crystal	space group	method	result
BaAg₂MoSeS₃	Cm	ML-r2SCAN+rVV10 and r2SCAN	strongest IR peak position 395 cm⁻¹
La₃Y₂Hf₅N₁₀	R3m	ML-r2SCAN	magnetic moment per atom 0.000 μB/atom